Approximate values from a learned model for real and hypothetical materials (not first-principles results).

Calculations on Ba2C2Pt in P31m with ML-DFT-r2SCAN yield a vibrational free energy (298 K) of -10 meV/atom. With ML-DFT-r2SCAN, we obtain for orthorhombic perovskite neodymium scandium oxide a vibrational free energy (298 K) of 32 meV/atom. With ML-r²SCAN+U, we obtain for O4PdU in Imma a vibrational free energy (298 K) of 29 meV/atom. With ML-DFT-r2SCAN, we obtain for CrTa3S6 in P-1 a vibrational free energy (298 K) of 7 meV/atom. With ML-DFT-r2SCAN, we obtain for thallium monoselenide in P-6m2 a vibrational free energy (298 K) of -84 meV/atom. Calculations on As4O12RaSb2 in I4_1/a with ML-DFT-r2SCAN yield a vibrational free energy (298 K) of 28 meV/atom. With ML-r²SCAN+U, we obtain for Ni3W2Si3O12 in Ia-3d a vibrational free energy (298 K) of 57 meV/atom. With ML-r²SCAN+U, we obtain for CrFeNi2O8Zn2 in C2 a vibrational free energy (298 K) of 45 meV/atom.